compound	symmetry	system	functional	remark	defect formation enthalpy at mid-gap E_F under the growth conditions most favourable to the defect [eV]
In2ThSe3	P21/m	Hg on Th's site	an ML model of the study of a defect (r²SCAN+rVV10, against HSE06's band edges, with one trapped carrier's self-interaction removed)	further charges may be stable	0.54